Compound; Symmetry; System; Theory; Remark; Result
Ba4MgSi2N6; Fddd; Au on Si's site; ML-HSE; further charges may be stable; (+1/0) CTL above the VBM 1.11 eV
K2AgRbCl6; Fm-3m; (100) surface; ML-r²SCAN; -; E_surf 0.15 J m-2